Surrogate-model predictions

[ML-estimated DFT-HSE06] Ge (space group Fd-3m), Li migration by the vacancy mechanism, diamond-cubic, on Ge's site, paired with a vacancy of Ge, charge +1: migration barrier = 1.01 eV